# Output of a DFT surrogate for materials that may not exist (not first-principles results)

| Formula | Space group | Theory | Predicted band gap [eV] |
|---|---|---|---|
| In2CoGeMoSe8 | C222 | ML-HSE | 0.95 |